At the ML-r²SCAN level, Zr2TlSi (R-3m) shows an atomization energy per atom of 5.14 eV/atom.